{"compound": "Mn24Si3Ge8B", "space_group": "P-62m", "method": "ML-DFT (r2SCAN)", "second-order elastic constant C12 [GPa]": 58}
{"compound": "In2AlCrO6", "space_group": "R3", "method": "ML-r²SCAN+U", "effective mass of holes in the c direction [m₀]": 4.8}